# Neural-network predictions for real and hypothetical materials

an ML model of a learned potential gives amorphous S64Al22Y14 oxynitride with 12% N a mass density (ρ) of 3.21 g/cm^3. ML-RPBE gives the (101) surface of Sn4Ge3Te (Pm) a surface energy σ of 0.32 J m-2. ML-r²SCAN gives Nb16VZn42Ga6Mo7 (R3m) an unscreened plasma frequency of 2.05 eV. ML-r²SCAN predicts that a neutral Co vacancy in CoIr (Pmma) (Co-rich) has a defect formation enthalpy ΔH_f of 1.74 eV. ML-r²SCAN gives Ti3CN (Cmcm) a shear modulus of elasticity of 144 GPa. ML-HSE06 + SOC gives the junction between AlGaP (81.25% Al) and CdMgS (31.25% Cd) (substrate: InP(001)) (remark: this method failed a lab check) a valence band offset ΔE_v (positive if lower in Cd0.3125Mg0.6875S) of 1.44 eV. ML-HSE06 gives a Fr-site vacancy (VFr) in FrZnPO4 (P21/c) (remark: further charges may be stable) a (−1/0) level relative to the valence band maximum of 0.70 eV. ML-r²SCAN gives Si3Cu (R-3m) a resistivity ρ at 300 K of 20.2 μΩ-cm.